Pt2Te3(0001)/BiO2(100) interface
functional: ML-r2SCAN+rVV10 with HSE06 band edges
remark: this method failed a lab check
electron barrier: 0.77 eV

Pm-3m TmMg(110) on P63mc ZnO(0001)A
functional: ML-r2SCAN+rVV10 with HSE06 band edges
remark: this method failed a lab check; 4f levels left out
electron barrier: 0.06 eV

rock-salt NbN(100)/InN(0001)A interface
functional: ML-r2SCAN+rVV10 with HSE06 band edges
remark: this method failed a lab check
electron barrier: -0.56 eV

Gd2BiO2(101)/trigonal La2O3(0001) interface
functional: ML-r2SCAN+rVV10 with HSE06 band edges
remark: this method failed a lab check; 4f levels left out
electron barrier: 1.70 eV

Fm-3m TiN(100) on P21/c HfO2(111)
functional: ML-r2SCAN+rVV10 with HSE06 band edges
remark: this method failed a lab check
electron barrier: 1.06 eV

Ta(110)/Ar(110) interface
functional: ML-r2SCAN+rVV10 with HSE06 band edges
remark: this method failed a lab check
electron barrier: 3.87 eV

Zr2Se(010)/cubic SrZrO3(100) interface
functional: ML-r2SCAN+rVV10 with HSE06 band edges
remark: this method failed a lab check
electron barrier: 0.87 eV

Pm-3m TmAu(100) on Cmc21 Rb2S3(110)
functional: ML-r2SCAN+rVV10 with HSE06 band edges
remark: this method failed a lab check; 4f levels left out
electron barrier: 1.32 eV